Estimates from a network trained on simulations for known or invented materials

ML-PBEsol run on Y5Ti2Al2FeN8 (space group P3m1, No. 156) finished: shear modulus = 116 GPa
ML-r²SCAN+U run on Mn2In2HOF7 (space group P-3m1) finished: shear modulus = 27.5 GPa
ML-r²SCAN run on Sm2Hf7Mg3Hg3 (space group P3m1, No. 156) finished: shear modulus = 42.8 GPa
ML-r²SCAN run on Rb2UNi6PbSe4 (space group Pm) finished: shear modulus = 19.1 GPa
ML-r²SCAN+rVV10 run on Ga7Cu4Sn2TeS17 (space group R-3m, No. 166) finished: shear modulus = 27.6 GPa
ML-r²SCAN run on Zr3Co2Mo (space group P4/mmm, No. 123) finished: shear modulus = 55 GPa
ML-r²SCAN+rVV10 run on Ba4Zr12Sn3Bi5 (space group Cmmm, No. 65) finished: shear modulus = 31.4 GPa
ML-r²SCAN+rVV10 run on CaLa4Sc5Te8S3 (space group P63mc, No. 186) finished: shear modulus = 36.8 GPa
ML-r²SCAN+rVV10 run on TiW7S16 (space group P-6m2, No. 187) finished: shear modulus = 39.2 GPa
ML-r²SCAN run on Zr4MoC2N2 (space group I4/mmm, No. 139) finished: shear modulus = 152 GPa
ML-r²SCAN run on K2PO2N (space group Cmcm, No. 63) finished: shear modulus = 25.8 GPa
ML-r²SCAN+rVV10 run on Y3PdH5 (space group Pmmm, No. 47) finished: shear modulus = 41.9 GPa
ML-r²SCAN run on Nb2ReH2 (space group I4/mmm, No. 139) finished: shear modulus = 93 GPa
ML-r²SCAN+rVV10 run on LaScAs (space group P4/nmm, No. 129) finished: shear modulus = 41.6 GPa
ML-r²SCAN+rVV10 run on Rb2Mg(SCN)4·2H2O (space group C2/c) finished: shear modulus = 8.5 GPa
ML-r²SCAN run on La2Cu2Ag (space group P4/mbm, No. 127) finished: shear modulus = 15.3 GPa